Estimates, from a fitted model

For each compound: ML-estimated band gap [electron-volts]; ML-estimated characteristic Debye temperature [K]; ML-estimated average atomic volume [Å³ per atom]; ML-estimated Hill shear modulus [GPa]
Y₄N₂O₀.₂S₂.₈: 2.4 349 20.4 43.1
Ge0.63Zr0.37O2: 5.2 656 10.48 107
Sb1.98Ta0.02O5: 3.4 483 11.70 85
PbNiV₂Y₂O₁₀: 2.1 398 13.01 49.0
Nb₂SrAs₂O₁₁: 3.3 406 14.08 42.3
K2AuBi0.92P0.08: 0.9 125 34.2 7.9
Zn₀.₀₇Cd₀.₉₃Se: 1.8 187 27.7 16.3
Gd₅B₁₁O₂₄: 6.7 587 9.96 74
Sn₀.₀₉Ge₀.₉₁: 0.49 335 23.5 44.4
Ga₀.₃In₅.₇S₇: 1.2 222 23.3 18.9
MgSe0.6S0.4: 4.6 410 19.49 45.0
Cu₂Gd₃S₄Cl₃O₁₇: 3.2 325 14.21 26.7
Cd₃Sn₀.₀₈Sb₁.₉₂: 0.43 148 27.9 13.1
KLi₂Sb: 1.5 271 25.6 15.7
Cs₃P₂Cl₉: 3.3 157 30.8 6.9
Cd₀.₀₆In₀.₉As₀.₉₄Se₀.₁: 0.59 229 27.8 25.8
Fe₂Se₃: 0.76 214 18.20 18.4
SnKP: 1.1 257 29.4 18.5
Sn0.11Ca0.89S: 3.3 395 23.1 39.2
ErAsI₆: 2.2 113 40.9 7.1
Sm₀.₃Nd₀.₇N: 1.3 406 16.58 83
EuTa₀.₉₄V₀.₀₆O₄: 4.2 401 12.63 75
CdCu₂GeSe₂.₄₂S₁.₅₈: 1.6 251 21.7 24.7
SmCo3O4: 1.7 396 11.59 55
Na3P2H11O12: 6.7 424 9.68 16.4
CaTmMn2N6: 1.1 448 11.87 63
Sb₂Se₅: 1.3 166 27.6 11.8
Cu₃Te₂Au: 0.61 184 20.0 19.3
AlClRh: 1.6 298 18.04 33.8
NbRb₂O₂F₃: 4.4 233 18.05 15.6
BaI₄PtO₁₂: 2.3 213 16.18 17.6
Si₀.₇Sn₀.₃S₂: 3.0 239 24.1 12.9